Machine-learning estimates, not calculations

A tantalum–iron defect pair (Ta<sub>Al</sub>–Fe<sub>Al</sub>) in sapphire (Al<sub>2</sub>O<sub>3</sub>) was studied in ML-predicted HSE06, where its pairing energy for Fe<sub>Al</sub><sup>-</sup> + Ta<sub>Al</sub><sup>2+</sup> → (Fe<sub>Al</sub>-Ta<sub>Al</sub>)<sup>+</sup> (positive if bound) equals 1.57 eV.

As<sub>i</sub> migration in 4H-SiC (P6<sub>3</sub>mc) (q = +1) was studied in surrogate r2SCAN, where its migration barrier equals 2.2 eV.